Estimates from a network trained on simulations for known or invented materials (not calculations):

[ML-PBE0, of the electrons alone, at long wavelengths] monoclinic Ti2SnGeO8 (P2/c): Δn = 0.16
[ML-r2SCAN] trigonal BaSbPO6 (P312): band center of the strongest IR absorption = 599 cm^-1